Surrogate-model predictions

estimated r2SCAN+rVV10 predicts that the β-Co (100)/orthorhombic NiGe (011) interface has a work of interfacial separation of 3 J m⁻². estimated r2SCAN+rVV10 gives the orthorhombic Ru5Si3 (100)/hexagonal Hf (0001) interface a work of interfacial separation of 5.19 J m⁻².